Estimates from a network trained on simulations for real and hypothetical materials.

[ML-r²SCAN] IrRh4 (#71): Debye temperature θ_D = 487 K
[ML-r²SCAN] Ga2Bi2Rb2O7 (#164): Debye temperature θ_D = 236 K